Values estimated by a neural network for known or invented materials (not calculations).

With ML-r²SCAN, we obtain for ZrBa₂SeS₃ (space group P1̄) an elastic shear modulus of 22.3 GPa.